formula	symmetry	theory	birefringence at a wavelength of 589 nm
(NH4)2NbOF5	C2/c	ML-r2SCAN+rVV10 shifted to the HSE06 gap	0.056
FeK2Te2	#72	ML-r2SCAN+rVV10 shifted to the HSE06 gap	0.52
AgLaTe2	#113	ML-r2SCAN+rVV10 shifted to the HSE06 gap	0.193
KBi(SO4)2	R-3	ML-r2SCAN shifted to the HSE06 gap	0.0180